Task: estimate the ML-HSE06 result for Ir2 Mn2 Rh4 Sn6 Zr1 (R3m, no. 160).
Answer: estimated band-gap energy 0.0 eV

Q: What does ML-G0W0 with spin-orbit coupling give for Hf2 N6 W1 Zr1 (P-1, no. 2)?
A: The estimated band-gap energy is 2.1 eV.

Q: What does ML-HSE06 give for Ga1 Ti2 (P-62m, no. 189)?
A: The estimated band-gap energy is 0.0 eV.

Q: What does ML-HSE06 give for Ca2 Cl8 Pt1 Rh1 (C2/m, no. 12)?
A: The estimated band-gap energy is 2.0 eV.

Q: What does ML-HSE06 give for P1 Sb1 Sc2 (P6<sub>3</sub>/mmc, no. 194)?
A: The estimated band-gap energy is 0.0 eV.

Q: What does ML-HSE06 give for As6 Mn5 Ni1 O24 (P1, no. 1)?
A: The estimated band-gap energy is 1.9 eV.

Q: What does ML-HSE06 give for Mg1 Mo1 N4 W1 Zn1 (R3m, no. 160)?
A: The estimated band-gap energy is 0.8 eV.

Q: What does ML-HSE06 give for At1 Fr2 O6 Rb3 (C2/m, no. 12)?
A: The estimated band-gap energy is 2.4 eV.